Surrogate-model predictions

formula	symmetry	case	method	remark	result
wurtzite GaN	P63mc	F_N substitutional defect adjacent to the Mn interstitial	ML-estimated HSE06	shallow levels aren't counted	ε(+1/0) above the valence band maximum 2.51 eV
diamond	-	Ti on C's site next to interstitial K	ML-predicted HSE06	shallow levels aren't counted	0/-1 charge-state transition energy above the VBM 5.2 eV
cubic Y2O3	-	F_i defect directly beside C on the O sublattice	ML-predicted HSE06	shallow levels aren't counted	-1/-3 ionization level above the VBM 4.27 eV
bulk 2H-MoS2	-	Nb substituting for Mo adjacent to a single Mo vacancy	ML-HSE06	shallow levels aren't counted	thermodynamic -1/-2 level above the valence band 0.65 eV
wurtzite BeO	-	In_Be-Na_Be complex	ML-estimated HSE06	shallow levels aren't counted	ε(+1/0) referenced to the valence band edge 0.73 eV
4H-SiC	P63mc	Ca_C substitutional defect and B at a site normally held by Si on neighbouring sites	ML-predicted HSE06	shallow levels aren't counted	position of the +2/+1 level above the VBM 0.51 eV
θ-Al2O3	C2/m	K_Al-Y_Al pair	estimated HSE06	shallow levels aren't counted	ε(+2/+1) − E_V 0.28 eV
anatase TiO2	-	complex of substitutional Be on the Ti sublattice and Fe replacing a Ti atom	ML-predicted HSE06	shallow levels aren't counted	location of ε(-3/-4) above the valence band edge 3.62 eV
Ge-I	-	vanadium at an interstitial site next to a substitutional aluminum impurity	surrogate hybrid DFT (HSE06)	shallow levels aren't counted	donor level (+/0) above E_v 0.53 eV
zircon-type ZrSiO4	-	substitutional strontium on the zirconium sublattice paired with an extra, interstitial potassium atom	ML-predicted HSE06	shallow levels aren't counted	ε(+1/-1) referenced to the valence band edge 0.85 eV
β-Si3N4	-	nearest-neighbour pair of the Zr-on-Si substitution and Ga at a site normally held by Si	estimated HSE06	shallow levels aren't counted	E(-1/-2) − E_VBM 5.05 eV
orthorhombic Si2N2O	-	Sc substituting for Si with C substituting for N as its nearest neighbour	estimated HSE06	shallow levels aren't counted	ε(-1/-2) referenced to the valence band edge 3.71 eV
rutile GeO2	P42/mnm	complex of substitutional Ag on the Ge sublattice and Ga replacing a Ge atom	ML-estimated HSE06	shallow levels aren't counted	0/-1 level relative to the VBM 0.82 eV
bixbyite Sc2O3	-	one Nb atom in place of a host Sc atom in the first coordination shell of As substituting for O	estimated HSE06	shallow levels aren't counted	transition level above valence band (0/-1) 4.53 eV
bulk hexagonal BN	-	Ag at a site normally held by B directly beside Fe occupying one B site	ML-estimated HSE06	shallow levels aren't counted	thermodynamic +1/0 level above the valence band 0.67 eV
rock-salt MgO	-	Ti substituting for Mg and Cl substituting for O side by side	ML-HSE06	shallow levels aren't counted	+1/0 charge-state transition energy above the VBM 6.34 eV
HfSiO4	I41/amd	Mn on the Hf site next to Ti in place of one Hf atom	estimated HSE06	shallow levels aren't counted	energy of the -3/-4 transition above the valence band top 7.01 eV
α-quartz SiO2	P3221	As on Si's site next to interstitial vanadium (V, which isn't a vacancy)	estimated HSE06 hybrid DFT	shallow levels aren't counted	(0/-) acceptor level above the valence band 6.68 eV
hexagonal La2O3	-	complex of Cr at an interstitial site and Y substituting for La at nearest-neighbour separation	ML-predicted HSE06	shallow levels aren't counted	+3/+2 level, VBM-referenced 1.95 eV
wurtzite AlN	-	Mn on Al's site next to a vacancy of Al	ML-predicted HSE06	shallow levels aren't counted	-1/-2 charge-state transition energy above the VBM 2.49 eV
HfO2	Pca21	W_Hf-Zr_Hf complex	ML-HSE06	shallow levels aren't counted	location of ε(-1/-3) above the valence band edge 5.11 eV
monoclinic ZrO2	P21/c	single Li interstitial and the Fe_Zr substitutional defect side by side	ML-HSE06	shallow levels aren't counted	location of ε(0/-1) above the valence band edge 2.98 eV
alpha-SnO	P4/nmm	complex of aluminum in place of one tin atom and a Mo_Sn substitution	ML-estimated HSE06	shallow levels aren't counted	thermodynamic +1/0 level above the valence band 0.6 eV
Hf0.5Zr0.5O2 in hafnia's polar orthorhombic form, with Hf and Zr in alternate (001) planes	-	nearest-neighbour pair of La occupying one Hf site and Sr occupying one Zr site	surrogate HSE06	shallow levels aren't counted	position of the +2/+1 level above the VBM 0.51 eV